Estimates from a network trained on simulations (not simulated directly):

formula  space group  case  functional  remark  result
CsNa3SnTe4  P-421c  at 300 K  ML-DFT (r2SCAN)  -  isotopically pure lattice thermal conductivity 0.44 W/(m K)
zirconium titanium oxide (ZrTiO3)  C2  -  ML-r2SCAN+U  -  predicted band gap 0.80 eV
bismuth nitride (BiN)  P63mc  (10-10) surface  ML-r2SCAN+rVV10  -  ionization energy 4.15 eV
Hf3AsTe2  R-3m  -  ML-DFT (PBEsol)  -  shear modulus 55 GPa
Pt3Hf on amorphous SiO2  -  -  ML-DFT (r2SCAN)  a learned potential made the glass  unrelaxed work of separation 0.71 J/m²
Rh3Nb4O14  P42/mnm  -  ML-DFT (r2SCAN)  -  predicted band gap 0.00 eV
monolayer PtSe2/CoSi2(111)  -  -  ML-r2SCAN+rVV10 with HSE06 band edges  this method failed a lab check  electron barrier 0.89 eV
amorphous Ti0.77Nb0.13B0.1O2.02  -  -  ML-DFT (r2SCAN)  a learned potential made the glass  static dielectric constant 27.3
indium tungsten telluride (InW6Te8)  R-3  (10-11) surface  ML-DFT (r2SCAN)  -  work function 4.75 eV
Sn(100) on MoO2(100) (tugarinovite structure)  -  -  ML-r2SCAN+rVV10  this method failed a lab check  work of separation 0.85 J/m²
amorphous In50Mg27As15Si8 oxide  -  -  ML-r2SCAN+rVV10  a learned potential made the glass  formation energy -2.15 eV/atom
RbC2N3  P21/c  -  ML-r2SCANh  -  static dielectric constant 5.02
amorphous In0.43Zn0.42Hf0.15O1.37  -  -  ML-DFT (r2SCAN)  a learned potential made the glass  static dielectric constant 16.0
F-doped Pt at 400 K  -  -  ML-DFT (r2SCAN)  -  free energy of segregation to grain boundaries -0.70 eV
Nb2CoMoPd6Rh2  P4/mmm  -  ML-DFT (r2SCAN)  -  predicted band gap 0.00 eV
copper zinc indium sulfide (CuZn3InS5)  C2221  temperature: 300  ML-r2SCAN+rVV10  -  mean lattice thermal conductivity with one isotope of each element at 300 K by the Boltzmann equation in r2SCAN 12.5 W/(m K)
yttrium rhodium arsenide (Y2Rh12As7)  P-6  -  ML-DFT (r2SCAN)  -  formation energy -0.74 eV per atom
H2TiO3  C2/c  -  ML-DFT (r2SCAN)  -  mean lattice thermal conductivity with one isotope of each element at 300 K by the Boltzmann equation in r2SCAN 7.8 W/(m K)
amorphous Si0.51Ga0.49O1.75  -  -  ML-r2SCAN+rVV10  a learned potential made the glass  Young's modulus 69 GPa
La2YZr3Se6  Pm  -  ML-r2SCAN, from the Fermi surface  -  mean plasma frequency 2.65 eV
zinc-blende Sn0.5Si0.5  -  -  an ML model of a calculation of effective masses (r2SCAN on HSE06's structure, without spin-orbit coupling)  -  mean hole mass 0.238 mₑ
Ba2Cu(BO3)2  P21/c  -  ML-DFT (r2SCAN)  -  electron effective mass 12.5 electron masses
TiVW3  Pm  -  ML-DFT (r2SCAN)  -  plasma frequency 5.12 eV
Ga-Ir-Pt compound Ga2Ir5Pt8  R-3m  -  ML-DFT (r2SCAN)  -  predicted band gap 0.00 eV
Rb4Ge2Sb2OS7P2  P1  -  ML-r2SCAN+rVV10  -  shear modulus 7.9 GPa
amorphous In70Ga16Si14 oxide  -  -  ML-r2SCAN+rVV10  a learned potential made the glass  formation energy -2.00 eV/atom
Mn7Co3NiBi5O24  Pca21  -  ML-r2SCAN+U  -  electron effective mass 1.59 electron masses
TiCa3C2S2  R-3m  -  ML-DFT (r2SCAN)  -  phonon-limited resistivity at 300 K 56 μΩ cm
film of NbSi on a-HfO2  -  -  ML-DFT (r2SCAN)  a learned potential made the glass  unrelaxed work of separation 1.71 J/m²
Hf2AuPtSnBi  Pmm2  -  ML-DFT (r2SCAN)  -  bulk modulus 126 GPa
largely disordered LuZr on amorphous Al2O3  -  -  ML-DFT (r2SCAN)  a learned potential made the glass  unrelaxed work of separation 4.60 J/m²
Tc-Ir-Al compound TcIrAl3  Cmcm  -  ML-DFT (r2SCAN)  -  plasma frequency 3.81 eV